Estimates, from a fitted model

compound | ML-estimated lattice constant c [Å]
Gd0.56Y0.44PtMg [P-62m, #189]: 4.766
SnCuF4 [I4/mcm, #140]: 10.94
NiCuCo3Cd [P6/mmm]: 4.605
As4Ir4P5 [I4/m, #87]: 6.27
Ni3B2Br [P6/mmm, #191]: 7.54
EuSb2Rh [P4/nmm, #129]: 9.19
SmCu2Si2 [I4/mmm, #139]: 10.19
Sr3Si2Pd7 [R-3m, #166]: 16.34
K2Te4O9 [P-3c1, #165]: 10.82
Rb6ZnSe4 [P63mc, #186]: 9.35
LaPtP [I41md, #109]: 10.39
NiAl2S4 [P-3m1]: 13.62
PrCuGe [P63/mmc, #194]: 8.19
LiTmP2 [P4/nmm, #129]: 8.69
KGa3Te5 [R32, #155]: 12.24
NdGa4Ge2Cu [R-3m, #166]: 22.05
In0.9Hg0.1 [I4/mmm, #139]: 4.672
SrCu2N2 [I41/amd, #141]: 11.26
HoTe2Ru2 [P4/mbm]: 6.96
DySbS4 [I41/acd]: 14.34
RbCrTe2 [R-3m]: 24.65
LiCdIF6 [P-31c, #163]: 10.10
PbYSbSe4 [R-3m, #166]: 32.11
La2B5F21 [P41212, #92]: 8.88